Estimates, from a fitted model

# ML-estimated Debye temperature [kelvins]
Co1 Rh3 Si4 [P213, No. 198]: 492
NaSmO2: 408
Bi1 Fe1 [P6/mmm, No. 191]: 208
Sm2Ru5Si4: 378
Ce7Ni3.09Ge4.91In6: 231
Hf1 Ti1 V1: 212
Mn6 Pb1 Sn6: 273
Cu3 Te5: 192